Estimates for ideal, clean interfaces

cubic Ca(100) on cubic GaAs(110) | ML-predicted r2SCAN+rVV10 (remark: this method failed a lab check: work of separation) | work of separation per unit area: 1.79 J m-2
orthorhombic CoGe$_2$(201) on orthorhombic Cs$_2$S$_3$(010) | ML-predicted r2SCAN+rVV10 (remark: this method failed a lab check: work of separation) | work of separation per unit area: 0.39 J m-2
orthorhombic antiperovskite Ba$_3$GeO(010) on cubic MgSe(100) | ML-predicted r2SCAN+rVV10 | work of separation per unit area: 0.85 J m-2
trigonal Ni$_2$In$_3$(01$\bar{1}$1) on cubic FeRh(100) | ML-predicted r2SCAN+rVV10 | work of separation per unit area: 3.58 J m-2
P-3m1 PdTe2(0001) on P-3m1 Ag2F(01-11) | ML-predicted r2SCAN+rVV10 | work of separation per unit area: 0.99 J m-2
Fm-3m SrCl2(110) on Ibam Ba2ZnSb2(010) | ML-predicted r2SCAN+rVV10 | work of separation per unit area: 0.41 J m-2
P63/mmc Ti3Al(20-21) on R-3m Ti5Al2C3(0001) | ML-predicted r2SCAN+rVV10 | work of separation per unit area: 4.2 J m-2
tetragonal LaOBr(001) on aragonite-type NdBO$_3$(100) | ML-predicted r2SCAN+rVV10 | work of separation per unit area: 0.43 J m-2
hexagonal LiPd(10$\bar{1}$0) on hexagonal TiSe(10$\bar{1}$0) | ML-predicted r2SCAN+rVV10 | work of separation per unit area: 1.81 J m-2
hexagonal Sc$_5$Si$_3$(0001) on cubic Ge(111) | ML-predicted r2SCAN+rVV10 (remark: this method failed a lab check: work of separation) | work of separation per unit area: 2.51 J m-2
Immm Li2PdO2(001) on Pnma SrCaSi(101) | ML-predicted r2SCAN+rVV10 | work of separation per unit area: 1.21 J m-2
tetragonal CuAl$_2$(101) on rock-salt NiO(100) | ML-predicted r2SCAN+rVV10 (remark: this method failed a lab check: work of separation) | work of separation per unit area: 1.21 J m-2
bcc Li(110) on cubic BaO(100) | ML-predicted r2SCAN+rVV10 (remark: this method failed a lab check: work of separation) | work of separation per unit area: 0.69 J m-2
fluorite-type PrH$_2$(110) on orthorhombic BaTiO$_3$(100) | ML-predicted r2SCAN+rVV10 (remark: this method failed a lab check: work of separation) | work of separation per unit area: 1.75 J m-2
cubic SrTl(110) on tetragonal CdGeAs$_2$(110) | ML-predicted r2SCAN+rVV10 (remark: this method failed a lab check: work of separation) | work of separation per unit area: 1.4 J m-2
bcc Ta(110) on α-B$_6$O(0001) | ML-predicted r2SCAN+rVV10 (remark: this method failed a lab check: work of separation) | work of separation per unit area: 4.38 J m-2
orthorhombic Pd$_7$Se$_4$(010) on cubic LaSe(100) | ML-predicted r2SCAN+rVV10 | work of separation per unit area: 2.33 J m-2
interface between Sc(0001) and C(110) (diamond type) | ML-predicted r2SCAN+rVV10 (remark: this method failed its lab check) | interface separation energy: 5.26 J m-2
cubic SrZrO$_3$(100) on rhombohedral KYS$_2$(0001) | ML-predicted r2SCAN+rVV10 | work of separation per unit area: 0.57 J m-2
CsCl-type LiTl(110) on pyroxene-type BiGaO$_3$(100) | ML-predicted r2SCAN+rVV10 (remark: this method failed a lab check: work of separation) | work of separation per unit area: 1.36 J m-2
tetragonal FePd(101) on α-CdP$_2$(110) | ML-predicted r2SCAN+rVV10 (remark: this method failed a lab check: work of separation) | work of separation per unit area: 1.68 J m-2
MAX-phase Zr$_2$InN(0001) on hcp Os(10$\bar{1}$1) | ML-predicted r2SCAN+rVV10 | work of separation per unit area: 5.7 J m-2
trigonal Pr$_2$O$_3$(0001) on SiO$_2$(101) [P4$_1$2$_1$2] | ML-predicted r2SCAN+rVV10 | work of separation per unit area: 2.28 J m-2
cubic TaN(100) on trigonal Ta$_2$C(0001) | ML-predicted r2SCAN+rVV10 | work of separation per unit area: 3.88 J m-2
TaN(10$\bar{1}$0) [P$\bar{6}$m2] on zinc-blende ZnTe(100) | ML-predicted r2SCAN+rVV10 (remark: this method failed a lab check: work of separation) | work of separation per unit area: 0.48 J m-2
trigonal HfTe$_2$(0001) on trigonal SnS$_2$(0001) | ML-predicted r2SCAN+rVV10 (remark: this method failed a lab check: work of separation) | work of separation per unit area: 0.21 J m-2
I4/mcm Fe2B(101) on P-3m1 MgI2(0001) | ML-predicted r2SCAN+rVV10 (remark: this method failed a lab check: work of separation) | work of separation per unit area: 0.08 J m-2
orthorhombic Ca$_2$Si(011) on half-Heusler ZrCoBi(110) | ML-predicted r2SCAN+rVV10 | work of separation per unit area: 1.5 J m-2
hexagonal FeSn(20$\bar{2}$1) on cubic GaP(110) | ML-predicted r2SCAN+rVV10 (remark: this method failed a lab check: work of separation) | work of separation per unit area: 1.21 J m-2
trigonal Ti$_2$O(01$\bar{1}$1) on cubic LaPt$_2$(111) | ML-predicted r2SCAN+rVV10 | work of separation per unit area: 2.65 J m-2
δ-Ni$_2$Si(100) on fcc Pb(111) | ML-predicted r2SCAN+rVV10 | work of separation per unit area: 2.26 J m-2
tetragonal TiGa$_3$(112) on cubic LaS(100) | ML-predicted r2SCAN+rVV10 | work of separation per unit area: 1.39 J m-2